Surrogate-model predictions

* alpha-Al2O3 (R-3c), Li on Al's site next to N on O's site: ML-HSE06 binding energy (positive if they attract) (Fermi level at mid-gap) -1.01 eV
* 4H-carborundum, Sn_C-Sn_C pair: surrogate HSE06 binding energy (positive if they attract) (Sn_C(0) + Sn_C(0) → Sn_C–Sn_C(0)) -0.48 eV
* baddeleyite-type hafnium(IV) oxide, Ni_i-Li_i pair: ML-predicted HSE06 binding energy (positive if they attract) (Li_i(+1) + Ni_i(0) → Li_i–Ni_i(+1)) 0.21 eV
* diamond-cubic Ge (Fd-3m), Bi on Ge's site next to Br on Ge's site: ML-predicted HSE06 (remark: shallow levels aren't counted) transition level above valence band (+2/+1) 0.39 eV
* alpha-gallium mononitride, Cr_i-Ti_Ga pair: ML-estimated HSE06 binding energy (positive if they attract) (Ti_Ga(+1) + Cr_i(+1) → Ti_Ga–Cr_i(+2)) -0.15 eV
* wurtzite ZnO (P63mc), As on Zn's site next to Mo on Zn's site: estimated HSE06 binding energy (positive if they attract) (Fermi level at mid-gap) -0.94 eV
* monoclinic zirconium(IV) oxide, Cl_O-Ba_Zr pair: ML-estimated HSE06 binding energy (positive if they attract) (Ba_Zr(-2) + Cl_O(+1) → Ba_Zr–Cl_O(-1)) 1.1 eV
* boron nitride (F-43m, #216), Br hopping between interstitial positions, zinc-blende, +1 charge state: surrogate HSE06 migration barrier 2.78 eV